Machine-learned estimates follow: all values approximate what the named method would give, and none is a calculation or measurement. Some random noise has been added.

System: the Al3Sc(111)/rock salt-type HfC(001) interface with O at a coverage of 3/4 ML (remark: not checked against measurements); functional: ML-r2SCAN; work of separation (relaxed separated slabs minus the joined interface, per unit area, with the impurity on its preferred side): about 0.5 J/m2.
If ML-r2SCAN is used for RuAl(110)/WC-ended W2C(110) (ζ-Fe2N structure) with C at 0.83 monolayer coverage between film and substrate (remark: not checked against measurements), the resulting work of separation is 2.3 J/m2.
The predicted relaxed interfacial work of separation for Bi(0001) on MnP-type NiSi(210) with S at an areal density of 8.6 nm^-2 between them (remark: not checked against measurements), using ML-r2SCAN, is about 0.03 J/m².
The work of separation after relaxation for the Ir(001)/rhenium trioxide-type ReO3(110) boundary decorated with 1.1e15 atoms/cm² of H (remark: this method has passed no lab check, and failed one on pairs that react), according to ML-r2SCAN+rVV10, is 0.4 J/m².
Evaluating the relaxed work of adhesion for a film of Rh(001) on zircon-type ZrSiO4(101) with 9.3e14 Cl atoms per square centimetre at the interface (remark: this method failed a lab check: a work of adhesion's change between two substrates) with ML-r2SCAN+rVV10 gives 0.5 J/m².
In ML-r2SCAN+rVV10, the work of separation (relaxed separated slabs minus the joined interface, per unit area, with the impurity on its preferred side) associated with Pt(001) on tetragonal zirconia-type HfO2(101) with H at 0.20 monolayer coverage trapped beneath the film (remark: this method failed a lab check: a work of adhesion's change between two substrates) is 1.7 J/m².
Estimated relaxed separation work for the Nb(110)/CaF2(111) (fluorite structure) stack with an amount of Cl equivalent to 1.00 ML between the layers (remark: not checked against measurements) (ML-r2SCAN): 0.25 J/m².
ML-r2SCAN+rVV10 puts the relaxed interfacial work of separation for the Au(111)/Co2Si-type Ni2Si(210) boundary decorated with 3.2 atoms/nm² of O (remark: this method has passed no lab check, and failed one on pairs that react) at about 1.9 J/m².
